Please note that all values here are machine-learned estimates of the indicated method's results, not actual calculations or measurements. Some random noise has been added.

ML-r2SCAN+rVV10 | copper(111)/B-terminated dimolybdenum boride (001) with 9.0e14 atoms/cm² of boron between film and substrate (remark: this method has passed no lab check, and failed one on pairs that react) | work of separation (relaxed, with the impurity staying on whichever surface gives the lower energy) | about 3.51 J/m2
ML-HSE binding energy (positive if they attract) (between neutral defects) for H on a lattice site paired with W in an interstitial position in Si: 2.5 eV.
With the ML-r²SCAN functional, the interfacial work of separation (both surfaces relaxed, impurity retained by the one that binds it more strongly) for the lead(001)/lithium niobate (11-20) interface after the addition of hydrogen at an areal density of 4.9 nm^-2 (remark: not checked against measurements) works out to 0.42 J/m2.
Method: ML-r²SCAN; property: work of adhesion (energy per area to part the interface into relaxed surfaces, leaving the impurity where the energy is lower); structure: corundum-type indium oxide (0001) coated with ruthenium(0001), with nitrogen at 1/4 monolayer coverage at the boundary (remark: not checked against measurements); value: 0.4 J/m2.
Result for a single tellurium atom replacing Si at the buried interface of zirconium carbide-covered silicon(110) (remark: an idealized interface), ML-r²SCAN level, segregation energy (best interface site versus semiconductor bulk, negative values favour pile-up): about -1.61 eV.
ML-HSE binding energy of the complex (neutral defects, positive = bound) for B on Zn's site next to Ta on Zn's site in wurtzite ZnO: 0.5 eV.
As for a vacancy of O next to Ta on Cu's site in Cu2O (Pn-3m), the pair binding energy for neutral defects (positive = bound) with ML-HSE comes out at about 0.3 eV.
ML-HSE neutral-state binding energy for a defect pair in single-layer tungsten disulfide with a single hafnium atom replacing W next to an added manganese atom on top of the layer: 2.69 eV.
The entry for a defect pair of Se substituting for O and interstitial Ru in C-type scandium(III) oxide records the ML-HSE binding energy (positive if they attract) (between neutral defects) as about 0.23 eV.
Property: pairing energy (neutral defects, > 0 is attractive); system: the (Ag_i–H_O) defect complex in bromellite (BeO); ML-HSE value: about 6.8 eV.
Q: What is the ML-HSE cluster binding energy (isolated neutral vacancy and dopants minus the neutral cluster) for a vacancy whose nearest neighbours include one In and three Al in diamond cubic elemental silicon (Fd3̄m, No. 227)? A: 5.4 eV.
The ML-HSE functional places the binding energy for neutral defects (positive = bound) for the W_{i}–As_{Si} pair in diamond cubic Si at about 0.2 eV.
The ML-HSE value of the binding energy for neutral defects (isolated defects minus complex) for the complex formed by nickel in an interstitial position and a substitutional chromium impurity at the germanium site in zinc blende Si$_{0.5}$Ge$_{0.5}$ (No. 216, chemically ordered alloy) is 1.7 eV.
If you need the dopant segregation energy (positive if the dopant prefers the semiconductor interior to every interface site) for the beryllium-on-Si substitution at the amorphous gallium oxide/Si3Ge(001) interface (remark: an idealized interface; a learned potential made the glass), ML-r²SCAN gives -0.5 eV.
For the binding energy Eb for neutral defects (energy released on pairing) of the Li interstitial adjacent to the Na interstitial (Li_i–Na_i) in diamond-cubic germanium (Fd-3m), ML-HSE yields 0.76 eV.
Method: ML-r2SCAN+rVV10; property: interfacial work of separation; structure: a film of palladium(001) on tetragonal zirconia-type zirconia(101) with 14.3 atoms/nm² of boron at the interface (remark: this method failed a lab check: a work of adhesion's change between two substrates); value: 1.47 J/m2.
We consider the (Be_Si–Cu_Si) defect complex in silicon-I, for which the ML-HSE E_bind (neutral defects, positive if bound) is 1.04 eV.
